Q: What does ML-HSE06 + spin-orbit coupling give for the Zn<sub>0.4375</sub>Mg<sub>0.5625</sub>S<sub>0.875</sub>Se<sub>0.125</sub>–ZnS<sub>1−x</sub>Se<sub>x</sub> (x = 0.625) heterointerface on a (001) Ge substrate (remark: this method failed a lab check)?
A: The hole barrier from the first layer into the second is -0.84 eV.

Q: What does ML-r²SCAN give for ordered GaSi<sub>2.5</sub>Sn<sub>4.5</sub>Ni (#229)?
A: The plasma frequency is 3.77 eV.

Task: estimate the ML-DD-RSH-CAM result for nickel on the aluminum site in O<sub>2</sub>Al<sub>2</sub>SeS<sub>3</sub> (#5) (remark: further charges may be stable).
Answer: transition level above valence band (0/-1) 0.91 eV

Task: estimate the ML-r2SCAN with hybrid band edges result for an a-Sc<sub>0.8</sub>Lu<sub>0.2</sub>O<sub>1.5</sub> gate dielectric on SiGe (remark: a learned potential made the glass; this method failed a lab check).
Answer: electron barrier 2.15 eV